Estimates from a network trained on simulations for real and hypothetical materials (not simulated directly).

ML-r2SCAN+rVV10 with HSE06 band edges run on P31c Ge3N4(10-10) on Pm-3m BaSnO3(100) finished: conduction offset (film less substrate) = 2.55 eV
ML-r2SCAN+rVV10 with HSE06 band edges run on film of tetragonal CsAgO(101) on monoclinic AsS2(100) finished: conduction offset (film less substrate) = 1.46 eV